Estimates, from a fitted model

Columns: ML-estimated volume per atom V₀ [Å³]; ML-estimated bulk modulus [GPa]; ML-estimated Debye temperature Θ_D [K]
Ba₃AsN = 30.7 34.3 167
CsAgBr₁.₉F₀.₁ = 33.5 18.2 120
SbP = 23.9 42.0 253
Ba1.9Sr0.1NiTeO6 = 13.83 103 360
RbGaO2 = 16.41 74 342
neodymium gallium bromide Nd₁₀Ga₅Br₄ = 27.3 53 235
V-Lu compound V₀.₈₅Lu₀.₁₅ = 15.91 119 300
Ca5Ga3Rb = 33.0 27.5 229